- B₆Se in #166: ML-r2SCAN+rVV10 r2SCAN-BTE orientationally averaged lattice thermal conductivity at room temperature in the isotopically pure limit 145 W/(m·K)
- Sr₆GdLuCo₆O₁₈ in #148, at a temperature of 300 K: ML-r2SCAN meta-GGA monoisotopic lattice thermal conductivity 2.04 W/(m·K)
- Th3GaTe6Pt2 in P-62m: ML-r2SCAN+rVV10 r2SCAN-BTE orientationally averaged lattice thermal conductivity at room temperature in the isotopically pure limit 0.85 W/(m·K)
- Cd₃Bi₂Te₆ in #160, at a temperature of 300 K: ML-r2SCAN+rVV10 monoisotopic lattice thermal conductivity 0.86 W/(m·K)
- MoLaSbO₆ in #2: ML-r2SCAN meta-GGA r2SCAN-BTE orientationally averaged lattice thermal conductivity at room temperature in the isotopically pure limit 2.05 W/(m·K)
- Mg₂La₆Ca₄Te₁₅ in #11, at a temperature of 300 K: ML-r2SCAN+rVV10 monoisotopic lattice thermal conductivity 1.01 W/(m·K)
- PtNiO₃ in #148, at a temperature of 300 K: ML-r2SCAN+U monoisotopic lattice thermal conductivity 26.3 W/(m·K)
- CsTh2As2P in P-3m1, temperature: 300: ML-r2SCAN+rVV10 r2SCAN-BTE orientationally averaged lattice thermal conductivity at room temperature in the isotopically pure limit 3.6 W/(m·K)
- Pb₉Rb₄ in #11, at a temperature of 300 K: ML-r2SCAN meta-GGA monoisotopic lattice thermal conductivity 0.242 W/(m·K)
- ScInAs₂O₈ in #119, at a temperature of 300 K: ML-r2SCAN meta-GGA monoisotopic lattice thermal conductivity 6.8 W/(m·K)
- PdK₂Si₅S₁₂ in #125, at a temperature of 300 K: ML-r2SCAN meta-GGA monoisotopic lattice thermal conductivity 1.19 W/(m·K)
- UCu₂Rb₂S₄ in #12, at a temperature of 300 K: ML-r2SCAN meta-GGA monoisotopic lattice thermal conductivity 1.70 W/(m·K)
- ScAgS₂ in #166: ML-r2SCAN meta-GGA r2SCAN-BTE orientationally averaged lattice thermal conductivity at room temperature in the isotopically pure limit 2.65 W/(m·K)
- Li5MnN4 in Pmmn, at 300 K: ML-r2SCAN meta-GGA monoisotopic lattice thermal conductivity 6.9 W/(m·K)
- ordered Mg₀.₂₅Zn₀.₇₅O in #139, at a temperature of 300 K: ML-r2SCAN meta-GGA monoisotopic lattice thermal conductivity 13.3 W/(m·K)
- MoTeSe in P-3m1: ML-r2SCAN+D4 r2SCAN-BTE orientationally averaged lattice thermal conductivity at room temperature in the isotopically pure limit 23.7 W/(m·K)
- Zn₂₃ZrSr₇Ge₈N₃₂ in #36: ML-r2SCAN meta-GGA r2SCAN-BTE orientationally averaged lattice thermal conductivity at room temperature in the isotopically pure limit 4.9 W/(m·K)
- Al₂CaGeN₄ in #31, temperature: 300: ML-r2SCAN meta-GGA r2SCAN-BTE orientationally averaged lattice thermal conductivity at room temperature in the isotopically pure limit 32.0 W/(m·K)
- SrCl₂ (strontium chloride) in #58, temperature: 300: ML-r2SCAN+rVV10 r2SCAN-BTE orientationally averaged lattice thermal conductivity at room temperature in the isotopically pure limit 1.65 W/(m·K)
- TlGaSe₂ (thallium gallium diselenide) in #92, temperature: 300: ML-r2SCAN meta-GGA r2SCAN-BTE orientationally averaged lattice thermal conductivity at room temperature in the isotopically pure limit 0.48 W/(m·K)
- LiAlO₂ (lithium aluminate) in #119: ML-r2SCAN meta-GGA r2SCAN-BTE orientationally averaged lattice thermal conductivity at room temperature in the isotopically pure limit 44 W/(m·K)
- Pd₄AgNa₇Te₈ in #8, at a temperature of 300 K: ML-r2SCAN+rVV10 monoisotopic lattice thermal conductivity 0.47 W/(m·K)
- V6Zn3Te5Se7 in Cm: ML-r2SCAN+rVV10 r2SCAN-BTE orientationally averaged lattice thermal conductivity at room temperature in the isotopically pure limit 4.6 W/(m·K)
- H₉C₈I₂N₅ in #190: ML-r2SCAN meta-GGA r2SCAN-BTE orientationally averaged lattice thermal conductivity at room temperature in the isotopically pure limit 1.60 W/(m·K)
- Pu₂YAcCa₂O₁₂ in #8, at a temperature of 300 K: ML-r2SCAN+U monoisotopic lattice thermal conductivity 3.3 W/(m·K)
- Ca₂SrSbAs in #1, temperature: 300: ML-r2SCAN+rVV10 r2SCAN-BTE orientationally averaged lattice thermal conductivity at room temperature in the isotopically pure limit 1.62 W/(m·K)
- MnSbS₃ in #12, at a temperature of 300 K: ML-r2SCAN+rVV10 monoisotopic lattice thermal conductivity 1.62 W/(m·K)
- ZrMnLa₂S₆ in #14, at a temperature of 300 K: ML-r2SCAN meta-GGA monoisotopic lattice thermal conductivity 1.50 W/(m·K)
- Al₂MgTeS₆ in #15: ML-r2SCAN+rVV10 r2SCAN-BTE orientationally averaged lattice thermal conductivity at room temperature in the isotopically pure limit 3.3 W/(m·K)
- Be₅H₂Se₄ in #82: ML-r2SCAN meta-GGA r2SCAN-BTE orientationally averaged lattice thermal conductivity at room temperature in the isotopically pure limit 34 W/(m·K)
- Bi₈Mg₂Ca₆Sr₃ in #148, at a temperature of 300 K: ML-r2SCAN+rVV10 monoisotopic lattice thermal conductivity 1.21 W/(m·K)
- CoNiSnF₆ in #143, at a temperature of 300 K: ML-r2SCAN+U monoisotopic lattice thermal conductivity 1.59 W/(m·K)